Approximate values from a learned model (not simulated directly)

Crystal & Space group & Case & Method & Remark & (+1/0) CTL above the VBM [eV] \\
\hline
cubic NaPrTe$_{2}$ & Fd$\bar{3}$m & O substitutional on Te & ML-DFT-HSE06 & further charges may be stable; 4f levels left out & 0.0 \\
orthorhombic Lu$_{3}$AlO$_{6}$ & Cmc2$_{1}$ & H substitutional on O & ML-DFT-HSE06 & further charges may be stable & 4.8 \\
tetragonal Ag$_{2}$BeSnS$_{4}$ & I$\bar{4}$ & Fe substitutional on Sn & ML-r2SCAN with HSE06 band edges & further charges may be stable & 0.4 \\
triclinic Te$_{3}$SeO$_{8}$ & P$\bar{1}$ & F substitutional on O & ML-r2SCAN+rVV10 with HSE06 band edges & further charges may be stable & 2.4 \\